All results below come from a machine-learned surrogate that estimates what the named method would give; none is a calculation or measurement. Some random noise has been added.

The value we adopt for the ML-predicted r²SCAN interfacial segregation energy of the Zr_i defect sitting between the YCu₅ film and the Si(001) surface (remark: an idealized interface) is -2.5 eV.
The ML-predicted r²SCAN+rVV10 prediction for the relaxed work of separation of Zr-terminated ZrB₂(0001) coated with Pd(111), with 13.2 atoms of chlorine per square nanometre at the boundary (remark: this method has passed no lab check, and failed one on pairs that react) is 0.52 J/m2.
Going by ML-predicted HSE, the binding energy of the complex (neutral defects, positive if bound) for In on Ge's site next to interstitial S in zinc-blende SiGe (F-43m, an ordered alloy) should be 0.33 eV.
Note that the ML-predicted HSE trap binding energy (last interstitial only, all species neutral, positive if trapped) for an extra boron atom between lattice sites added to a complex of one vacancy and three N on adjoining lattice sites in diamond cubic elemental silicon (Fd-3m) is about 2.8 eV.
With the ML-predicted r²SCAN functional, the dopant segregation energy (positive if the dopant prefers the semiconductor interior to every interface site) for interstitial palladium at the buried interface of Ni₂B (relaxed from COD 1511265)-covered Si(001) (remark: an idealized interface) works out to -1.7 eV.
The entry for the Sr(111)-on-Ta₂C(011̄1) interface carrying 1.1e15 atoms/cm² of oxygen (remark: this method has passed no lab check, and failed one on pairs that react) records the ML-predicted r²SCAN+rVV10 interfacial work of separation as 2.4 J/m2.
For Zr on the B site adjacent to interstitial Ta in cubic BAs (F-43m), ML-predicted HSE gives the binding energy (positive if they attract) (between neutral defects) as about 1.7 eV.
We consider an interstitial oxygen atom attached to a cluster of three Si substituted next to a vacancy in diamond-cubic Ge (Fd-3m) (remark: all defects neutral), for which the ML-predicted HSE stepwise interstitial binding energy is 3.11 eV.
In this work, the relaxed interfacial work of separation for the Rh(001)-on-ThO₂(111) interface carrying manganese at 1/2 monolayer coverage (remark: this method failed a lab check: a work of adhesion's change between two substrates) at the ML-predicted r²SCAN+rVV10 level is about 1.58 J/m2.
Next is substitutional barium complexed with substitutional copper (BaGe–CuGe) in α-germanium, where ML-predicted HSE puts the binding energy of the complex for neutral defects (positive = bound) at about 2.08 eV.
The ML-predicted r²SCAN+rVV10 prediction for the relaxed work of adhesion of an overlayer of Cu(111) on N-terminated tungsten carbide-type TaN(101̄2) with nitrogen at a dose of 7.8e14 cm^-2 at the buried interface (remark: this method has passed no lab check, and failed one on pairs that react) is 1.0 J/m2.
Within ML-predicted r²SCAN, the segregation energy (energy change on moving the dopant from inside the semiconductor to its most stable interface site) for a single nitrogen interstitial at the Pt₃Ga/Si(001) interface (remark: an idealized interface) comes to -1.5 eV.
[ML-predicted r²SCAN] The interface segregation energy (referenced to the dopant inside the semiconductor, negative if the best interface site attracts it) for one sulfur atom in place of a host Si atom placed at the Ti₃Rh₅ (relaxed from COD 1523696)-on-SiGe(001) interface (remark: an idealized interface) is -2.15 eV.
The ML-predicted r²SCAN result for the segregation energy (negative when the best interface site is more stable than a site inside the semiconductor) of an interface between TiC and Si(111) containing one carbon atom in an interstitial position (remark: an idealized interface) is about -3.1 eV.
According to ML-predicted r²SCAN, the segregation energy (energy change on moving the dopant from inside the semiconductor to its most stable interface site) for BaSi on Si(001) with zinc at an interstitial site at the interface (remark: an idealized interface) equals -2.22 eV.
